# Machine-learning estimates for materials that may not exist

When Al$_{x}$Ga$_{1-x}$As (x = 0.25)/Cd$_{x}$Mg$_{1-x}$S (x = 0.3125) on In$_{0.1875}$Al$_{0.1875}$Ga$_{0.625}$As(110) is calculated with ML-HSE06 + spin-orbit coupling (remark: this method failed a lab check), the electron barrier from the first layer into the second is 0.00 eV.
When AlAs$_{1-x}$Sb$_{x}$ (x = 0.125)/In$_{0.1875}$Ga$_{0.8125}$As$_{0.5625}$Sb$_{0.4375}$ on GaAs(110) is calculated with ML-HSE06 + spin-orbit coupling (remark: this method failed a lab check), the electron barrier from the first layer into the second is -0.03 eV.
When MgS$_{0.4375}$Se$_{0.5}$Te$_{0.0625}$/AlAs$_{1-x}$Sb$_{x}$ (x = 0.625) on Zn$_{0.0625}$Cd$_{0.9375}$S(001) is calculated with ML-HSE06 + spin-orbit coupling (remark: this method failed a lab check), the electron barrier from the first layer into the second is 0.02 eV.
When InAs0.9375P0.0625/InP on GaAs0.4375Sb0.5625(001) is calculated with ML-HSE06 + spin-orbit coupling (remark: this method failed a lab check), the electron barrier from the first layer into the second is 0.45 eV.